# Predictions of a model fitted to DFT

ML-r²SCAN+rVV10 predicts that a film of P6₃/mmc PtSn(101̄0) on P4/nmm BaHfN₂(001) (remark: this method failed a lab check) has a separation work of 1.2 J m⁻².
ML-r²SCAN+rVV10 gives a film of F4̄3m GaAs(110) on Pnma Sr₂Ge(100) (remark: this method failed a lab check) a separation work of 1.1 J m⁻².
ML-r²SCAN+rVV10 gives a film of Pnma BaI₂(100) on Pnma Ca₂GeO₄(010) (remark: this method failed a lab check) a separation work of 0.7 J m⁻².
ML-r²SCAN+rVV10 predicts that a film of Fm3̄m Li₂O(111) on C2/c Y₂MoO₆(010), coincidence cell 2 (remark: this method failed a lab check) has a separation work of 0.7 J m⁻².
ML-r²SCAN+rVV10 gives a film of Fm3̄m TiC(100) on Pnma Mg₂SiO₄(100) (remark: this method failed a lab check) a separation work of 0.9 J m⁻².
ML-r²SCAN+rVV10 predicts that a film of Fm3̄m TiC(100) on I4₁/amd ThSiO₄(100) (remark: this method failed a lab check) has a separation work of 1.0 J m⁻².
ML-r²SCAN+rVV10 predicts that a film of Pm3̄n V₃Si(100) on Pm3̄m Ca₃BiN(110) (remark: this method failed a lab check) has a separation work of 1.8 J m⁻².
ML-r²SCAN+rVV10 predicts that a film of Pm3̄m ScF₃(100) on R3̄m SrZrN₂(101̄4) (remark: this method failed a lab check) has a separation work of 1.0 J m⁻².